# Learned estimates of DFT results for materials that may not exist

We ran ML-r²SCAN on CaGe$_{4}$Rb$_{3}$(001) (space group Pnma) and found that its ionization potential is 2.0 eV.